# Values estimated by a neural network for materials that may not exist

Compound	Space group	Method	Largest harvesting figure [GPa]
sodium fluorotitanate	P63mc	ML-r2SCAN	0.17
CuMo(As2O7)2	P1	ML-r²SCAN+U and HSE06	1.94
V2MgGeTe4	I-42m	ML-r²SCAN+rVV10 and r²SCAN	0.21
Ni2Mo3O8	P63mc	ML-r²SCAN+U	3.56
ZnGa6SiAs8	F-43m	ML-r2SCAN	0.38
Y3GaSe6	Cmc21	ML-r2SCAN	0.25
YAuHg	F-43m	ML-r2SCAN	1.21
NdInWO6	P42nm	ML-r2SCAN	1.73
AgInGeTe4	I-4	ML-r²SCAN+rVV10 and r²SCAN	0.27
NdMg2NbN4	Pmn21	ML-r2SCAN	14.42
P2TeO6	R3	ML-r²SCAN+rVV10 and r²SCAN	8.96
NiMn2SnS6	P1	ML-r²SCAN+U and HSE06	1.49